| Crystal | Space group | Functional | Remark | Result |
|---|---|---|---|---|
| C10H15LiO2S | P-1 | ML-r2SCAN+rVV10 | - | electron effective mass 5.9 m0 |
| Gd2La6H9N9 | Fm-3m | ML-HSE06 | - | predicted band-gap energy 1.57 eV |
| BiGa4P3(010) surface | Pmn21 | ML-r²SCAN | - | valence band maximum below the vacuum level 4.79 eV |
| film of CdS(110) (F-43m) on Ca3WO6(010) (P21/c) | - | ML-r2SCAN+rVV10 | this method failed a lab check | ideal work of separation (W_sep) 1.09 J/m² |
| Sn4Ni3Ba2Ge | P-4m2 | ML-r²SCAN | - | predicted band-gap energy 0.00 eV |
| SnSr2GeO6 | Pc | ML-HSE06 with spin-orbit coupling | - | predicted band-gap energy 3.20 eV |
| PdBi2 contact to monolayer BiOBr | - | ML-r2SCAN+rVV10 with HSE06 band edges | this method failed a lab check | ΦBn -0.44 eV |
| Si/Si0.90625Ge0.09375 on Si0.03Ge0.97(110) | - | ML-HSE06+SOC | this method failed a lab check | conduction band lineup (Si0.90625Ge0.09375 measured from Si) 0.05 eV |